Surrogate-model predictions

## α-GaN, Y–F defect pair (Y_Ga–Fᵢ)
ML-predicted HSE results
remark: shallow levels aren't counted
E_CBM - E(0/-): 2.57 eV

## bixbyite Sc₂O₃, Fe–Se defect pair (FeSc–SeO)
ML-HSE results
remark: shallow levels aren't counted
E_CBM - E(-/2-): 0.41 eV

## BN (F-43m), H–Ni defect pair (Hᵢ–Niᵢ)
ML-estimated HSE results
remark: shallow levels aren't counted
E_CBM - E(0/-): 1.51 eV

## InGaZnO4 (P2/m), Lu on In's site next to interstitial O, an ordered alloy
ML-HSE results
remark: shallow levels aren't counted
E_CBM - E(2+/+): 2.75 eV

## β-Si3N4 (P63/m), Sn on Si's site next to a vacancy of N
surrogate HSE results
remark: shallow levels aren't counted
E_CBM - E(+/0): 3.22 eV

## hexagonal La2O3 (P-3m1), C on O's site next to Y on La's site
estimated HSE results
remark: shallow levels aren't counted
E_CBM - E(-/2-): 1.66 eV

## 2H-WS₂, Fe–Ga defect pair (FeW–GaS)
estimated HSE results
remark: shallow levels aren't counted
E_CBM - E(+/0): 1.22 eV